Approximate values from a learned model for possibly hypothetical materials:

At the ML-r2SCANh level, AsHS2 (space group I-42d) shows a static relative permittivity of 6.46.